A fitted model's guesses for possibly hypothetical materials (not simulated directly).

Calculations on I4/mmm In(101) on I4/mmm CaO2(001) with ML-r2SCAN+rVV10 (remark: this method failed a lab check) yield an interface separation energy of 2.71 J m⁻².

Calculations on F-43m TmNiSb(110) on Pnma YCuS2(100) with ML-r2SCAN+rVV10 with HSE06 band edges (remark: 4f levels left out) yield an E_v(film) - E_v(substrate) of 1.71 eV.

Calculations on a SrxCa1−xSnO3 (x = 0.5)/Ba0.5Sr0.5Hf0.75Sn0.25O3 heterostructure grown on GdScO3(001) with an ML model of a dielectric-dependent hybrid with spin–orbit coupling (remark: this method failed a lab check) yield an E_v(first layer) - E_v(second layer) of -0.17 eV.

With ML-DFT-r2SCAN, we obtain for Ba2H3Cl (P-3m1) an effective hole mass of 0.55 m₀.

Calculations on the nickel ditelluride–1L WSSe (Se side down) interface with ML-r2SCAN+rVV10 yield an unrelaxed work of adhesion of 0.30 J m⁻².

With ML-DFT-r2SCAN, we obtain for Al solute in Pd at 850 K a GB segregation free energy of -0.16 eV.

With ML-DFT-r2SCAN, we obtain for orthorhombic Pd4AgSn8 (101) (Pmm2, orthorhombic) a surface energy σ of 0.68 J m⁻².

With ML-r2SCAN+rVV10, we obtain for a rhodium(001)/B-ended rhenium diboride (0001) stack (remark: this method failed a lab check) a work of interfacial separation per unit area of 4.37 J m⁻².

Calculations on an yttrium scandate/K0.5Ag0.5Ta0.75Sb0.25O3 heterostructure grown on YInO3(001) with an ML model of a dielectric-dependent hybrid with spin–orbit coupling (remark: this method failed a lab check) yield an E_c(second layer) - E_c(first layer) of -2.65 eV.

Calculations on a Cu3Au-type HfIr3(110) contact to tetragonal zinc fluoride (110), coincidence cell 2 with ML-r2SCAN+rVV10 with HSE06 band edges (remark: this method failed a lab check) yield a Φ_Bn of 1.41 eV.

Calculations on interstitial Hg in HgSe (P3221) (in the growth that favours it most) with ML-r2SCAN+rVV10 with HSE06 band edges (remark: further charges may be stable) yield a defect formation enthalpy with the Fermi energy at midgap of 0.94 eV.

Calculations on hexagonal Cr2Ge (P-62m, hexagonal) with ML-r2SCAN+rVV10, quasi-harmonic to first order yield a mean linear thermal expansion coefficient at 300 K from r2SCAN of 15.3 ppm/K.